According to ML-r²SCAN, Mn2Fe3Si4Ni13 [Cm] has an energy of cohesion of 4.8 eV per atom.

According to ML-r²SCAN, LiInHfBr6 [P-31c] has a crystallographic density Dx of 4.4 g/cc.

According to ML-r²SCAN, MnCuSb2 [P-3m1] has an atomization energy per atom with SOC of 3.1 eV per atom.

According to ML-r²SCAN, BaRh2GaGe [I4mm] has an energy width ΔE of the hyperbolic window of 0.00 eV.

At the ML-r²SCAN level, FrAl2Br6F [Pa-3] shows an energy of cohesion of 3.5 eV per atom.

At the ML-r²SCAN level, VGa7Fe8Tc4 [P4/mmm] shows a spectral reflectance R(λ) at 550 nm of 55 %.

According to ML-r²SCAN, Sc4GaGe3Au4 [P-6m2] has a widest phononic band gap of 11 1/cm.

At the ML-r²SCAN level, Sr2Pd2Ag3 [C2/m] shows a real permittivity ε′ at 633 nm of -4.